Approximate values from a learned model for materials that may not exist:

formula, space group, method, remark, band gap Eg including spin-orbit coupling (r2SCAN) [eV]
Sr2SiB2O7, P-421m, ML-r2SCAN + SOC, -, 6.25
Ca2MgSi2O7, P21/c, ML-r2SCAN + SOC, -, 5.41
K2Se, Pn-3m, ML-r2SCAN + SOC, -, 2.41
LaYMnPdS4, Cm, ML-r2SCAN + SOC, -, 0.82
Cs2Te5, Cmc21, ML-r2SCAN + SOC, -, 0.58
C9H6O4Zn, P21/c, ML-r2SCAN + SOC, -, 3.04
C16H14N2O3, P-1, ML-r2SCAN + SOC, -, 2.58
BaSiF6, Fm-3m, ML-r2SCAN + SOC, -, 8.06
Mg3N2, F222, ML-r2SCAN + SOC, -, 1.99
Tl3La2CeSe6, C2/m, ML-r2SCAN + SOC, -, 0.94
Ba2Bi2S5, Ima2, ML-r2SCAN + SOC, -, 0.62
B10H9W2N3O8, P-1, ML-r2SCAN + SOC, -, 2.09
Na8Au2O3, C2/m, ML-r2SCAN + SOC, -, 1.31
Dy2Se3, Fddd, ML-r2SCAN + SOC, 4f levels left out, 1.50
C14H16Cl2TeSe2, P-1, ML-r2SCAN + SOC, -, 2.30
Na5Li4AlSb4, Pnma, ML-r2SCAN + SOC, -, 1.21
Se12H8O14Ba2, P-1, ML-r2SCAN + SOC, -, 2.78
RaSeO3, P21/m, ML-r2SCAN + SOC, -, 4.35
Ba3Sn3O6(BO3)2, P-62m, ML-r2SCAN + SOC, -, 2.90
Sr2B2S5, Immm, ML-r2SCAN + SOC, -, 2.35
Rb6Gd2Si4O13, P21/c, ML-r2SCAN + SOC, -, 2.33
Ag3PdF7, Cm, ML-r2SCAN + SOC, -, 0.71
Ba3Sr2CaS6, C2/m, ML-r2SCAN + SOC, -, 2.52
Tl2RuO2F4, C2/m, ML-r2SCAN + SOC, -, 0.85